A fitted model's guesses for known or invented materials.

ML-r²SCAN with HSE06 band edges run on Mg2V2O7 [P-1], Eu on Mg's site, in the growth that favours it most (remark: further charges may be stable) finished: formation energy with Fermi level in mid gap = 0.2 eV
an ML model of the study of a defect (r²SCAN+rVV10, against HSE06's band edges) run on AgGaTe2 [I-42d, No. 122], interstitial Mg (Mg_i) (remark: further charges may be stable) finished: defect's formation energy in mid-gap, under the growth that favours it = 2.1 eV
ML-r²SCAN with HSE06 band edges run on AlSiP [P3m1, No. 156], As on the P site (AsP), in the growth that favours it most (remark: further charges may be stable) finished: formation energy with Fermi level in mid gap = 0.0 eV
an ML model of the study of a defect (r²SCAN+rVV10, against HSE06's band edges) run on Ga2Se3 [C2/m], interstitial Mg (remark: further charges may be stable) finished: defect's formation energy in mid-gap, under the growth that favours it = 0.8 eV